Estimates from a network trained on simulations for real and hypothetical materials.

* SrYRh2As2 (P-3m1): ML-r2SCAN average acoustic velocity 2.51 km s⁻¹